Estimates, from a fitted model

Each compound, then its ML-estimated volume per atom [Å³ per atom]
LiPCl₄NO₃F: 18.7
Ba2CoCl2O2: 20
Co₃Sb₄Te₃: 22
Mn₄N₆Yb₃: 11.9
Al₅Mn₃Nd₂ (P4/mnc): 18.2
AgInBr₄O₁₂: 15.8
Rb₁.₆₆Fe₂.₀₈Ti₅.₉₂O₁₆: 12.8
Nd₂Se₂S: 26
Cd₁₁La: 23
Co₃CaBa₂O₆: 15.0
Bi₂Tm₃YCl₄O₇: 16.9
Cs₂TeH₆SeO₁₀: 14.1
Y₅Ce₃: 34
FeKH₄O₂F₄: 11.4
YAgS2: 23
NiGe0.5Si0.5: 12.7